Rough figures, taken from calculations and perturbed at random.

Applied to the complex formed by a missing oxygen atom and hafnium at the aluminum position in rhombohedral LaAlO$_3$, approximate PBE0 gives the (0/−) level relative to the valence band maximum as 5.5 eV.
For a system consisting of the complex formed by zinc at the aluminum position and gallium at the aluminum position in AlN, the approximate r2SCAN (+/0) level relative to the valence band maximum is -0.3 eV.
For the complex formed by nitrogen at the sulfur position and carbon at the sulfur position in tungstenite (WS$_2$) (No. 194) (remark: C_S–N_S(-2) has its parts in two layers), the approximate r2SCAN (−/2−) level relative to the valence band maximum is about 0.3 eV.
For the complex formed by a missing tellurium atom and nitrogen at the tellurium position in ZnTe (remark: the host may rearrange around N_Te–v_Te(-1); N_Te–v_Te can rearrange into a lower defect), the (+/−) level relative to the valence band maximum expected from approximate HSE06 is 1.74 eV.
Applied to molybdenum at the indium position in bixbyite In$_2$O$_3$ (No. 206), approximate PBE0 gives the (2+/+) level relative to the valence band maximum as about 2.57 eV.
Within the approximate r2SCAN approximation, the (2+/+) level relative to the valence band maximum for the complex formed by titanium at the gallium position and chlorine at the oxygen position in monoclinic Ga$_2$O$_3$ takes the value 2.14 eV.
In approximate r2SCAN, the (0/−) level relative to the valence band maximum associated with Be on B's site next to Si on As's site in cubic BAs (F-43m) is -0.5 eV.
Question: For the complex formed by tantalum at the zirconium position and silicon at the zirconium position in monoclinic ZrO$_2$, what is the (2+/+) level relative to the valence band maximum in approximate PBE0? Answer: 0.97 eV.
For the (3+/2+) level relative to the valence band maximum for the complex formed by interstitial oxygen and carbon at the aluminum position in corundum (Al$_2$O$_3$) (remark: the host may rearrange around C_Al–O_i(+3)), the approximate HSE06 value is 0.66 eV.
The value we adopt for the approximate HSE06 (0/2−) level relative to the valence band maximum of germanium at the silicon position in β-Si$_3$N$_4$ (No. 176) is 4.9 eV.
The entry for a selenium divacancy in 2H-WSe$_2$ records the approximate HSE06 (0/−) level relative to the valence band maximum as about 1.49 eV.
Approximate HSE06 predicts the (+/0) level relative to the valence band maximum for Zn on Al's site next to a vacancy of O in α-Al2O3 (R-3c) to be 3.9 eV.
Within approximate HSE06, the (4−/5−) level relative to the valence band maximum for the complex formed by titanium at the silicon position and phosphorus at the silicon position in β-Si$_3$N$_4$ (remark: some electrons of P_Si–Ti_Si(-4) may be the host's own; P_Si–Ti_Si(-4) may not be converged; some electrons of P_Si–Ti_Si(-5) may be the host's own; P_Si–Ti_Si(-5) may not be converged) comes to 5.79 eV.
Question: For lithium at the gallium position in beta-Ga$_2$O$_3$ (No. 12), what is the (−/2−) level relative to the valence band maximum in approximate HSE06? Answer: 1.37 eV.
Going by approximate r2SCAN, the (4+/2+) level relative to the valence band maximum for the complex formed by strontium at the hafnium position and sulfur at the oxygen position in baddeleyite-type HfO$_2$ (remark: S_O–Sr_Hf(+4) may not be converged) should be 0.87 eV.
For interstitial H next to interstitial H in monoclinic HfO2 (P21/c), the (0/2−) level relative to the valence band maximum at the approximate r2SCAN level of theory is about 4.14 eV.
